Estimated by a model fitted to DFT

* tetragonal Nb5Si3 (101)/body-centered cubic Na (110) junction: ML-predicted r²SCAN+rVV10 work per unit area to separate the interface into two free surfaces 1.28 J/m^2
* tetragonal TiGa3 (112)/hexagonal Re (0001) junction: ML-predicted r²SCAN+rVV10 work per unit area to separate the interface into two free surfaces 3.96 J/m^2
* monoclinic Nb2Se (001)/cubic RuAl (100) junction: ML-predicted r²SCAN+rVV10 work per unit area to separate the interface into two free surfaces 3.24 J/m^2
* tetragonal WSi2 (110)/cubic HfN (100) junction: ML-predicted r²SCAN+rVV10 work per unit area to separate the interface into two free surfaces 2.79 J/m^2
* tetragonal TaAs (101)/orthorhombic YF3 (010) junction: ML-predicted r²SCAN+rVV10 (remark: this method failed a lab check: work of separation) work per unit area to separate the interface into two free surfaces 0.66 J/m^2
* hexagonal TlInS2 (10-12)/orthorhombic AgCuS (010) junction: ML-predicted r²SCAN+rVV10 work per unit area to separate the interface into two free surfaces 0.76 J/m^2
* cubic CdS (100)/tetragonal AlInP2 (001) [zincblende (100)] junction: ML-predicted r²SCAN+rVV10 work per unit area to separate the interface into two free surfaces 2.15 J/m^2
* film of Ga (010) on orthorhombic perovskite-structured SrHfO3 (001): ML-predicted r²SCAN+rVV10 (remark: this method failed a lab check: a work of adhesion's change between two substrates) reversible work per unit area to separate the interface into two free surfaces 1.18 J/m^2
* orthorhombic PtGe (011)/hexagonal Hf (10-11) junction: ML-predicted r²SCAN+rVV10 work per unit area to separate the interface into two free surfaces 3.66 J/m^2
* bcc Cr (110)/γ-Ni (100) junction: ML-predicted r²SCAN+rVV10 work per unit area to separate the interface into two free surfaces 5.36 J/m^2
* film of Co (0001) on bismite-structured Bi2O3 (010): ML-predicted r²SCAN+rVV10 (remark: this method failed a lab check: a work of adhesion's change between two substrates) reversible work per unit area to separate the interface into two free surfaces 1.15 J/m^2
* orthorhombic HfSi2 (010)/tetragonal BaCu2O2 (001) junction: ML-predicted r²SCAN+rVV10 (remark: this method failed a lab check: work of separation) work per unit area to separate the interface into two free surfaces 2.32 J/m^2
* tetragonal WSi2 (001)/cubic SnF3 (100) junction: ML-predicted r²SCAN+rVV10 (remark: this method failed a lab check: work of separation) work per unit area to separate the interface into two free surfaces 0.89 J/m^2
* Im-3m Fe(100) on I41/a BaWO4(001): ML-predicted r²SCAN+rVV10 (remark: this method failed a lab check: work of separation) work per unit area to separate the interface into two free surfaces 0.98 J/m^2
* P4/mmm TiAl(101) on I-42d AgInSe2(101): ML-predicted r²SCAN+rVV10 (remark: this method failed a lab check: work of separation) work per unit area to separate the interface into two free surfaces 1.9 J/m^2
* cubic Sr3SnO (100)/hexagonal MoTe2 (0001) junction: ML-predicted r²SCAN+rVV10 (remark: this method failed a lab check: work of separation) work per unit area to separate the interface into two free surfaces 0.94 J/m^2
* rhombohedral ZnTiO3 (0001)/α-CaF2 (111) junction: ML-predicted r²SCAN+rVV10 work per unit area to separate the interface into two free surfaces 0.57 J/m^2
* hexagonal Hf5Ge3 (10-10)/cubic Ca (100) junction: ML-predicted r²SCAN+rVV10 work per unit area to separate the interface into two free surfaces 1.88 J/m^2
* cubic NbO (100)/cubic antiperovskite Ca3PN (100) junction: ML-predicted r²SCAN+rVV10 (remark: this method failed a lab check: work of separation) work per unit area to separate the interface into two free surfaces 1.91 J/m^2
* C49 ZrSi2 (021)/cubic ZnSe (110) junction: ML-predicted r²SCAN+rVV10 (remark: this method failed a lab check: work of separation) work per unit area to separate the interface into two free surfaces 0.75 J/m^2
* P4/nmm LaOBr(001) on I-42d AgAlS2(101): ML-predicted r²SCAN+rVV10 work per unit area to separate the interface into two free surfaces 0.23 J/m^2
* face-centered cubic Al (111)/inverse perovskite Ti3AlN (100) junction: ML-predicted r²SCAN+rVV10 work per unit area to separate the interface into two free surfaces 2.5 J/m^2
* cubic Ir3Ge7 (100)/cubic Si (100) junction: ML-predicted r²SCAN+rVV10 (remark: this method failed a lab check: work of separation) work per unit area to separate the interface into two free surfaces 2.5 J/m^2
* orthorhombic Cu2SnTe3 (101)/tetragonal CoPt (100) junction: ML-predicted r²SCAN+rVV10 work per unit area to separate the interface into two free surfaces 2.55 J/m^2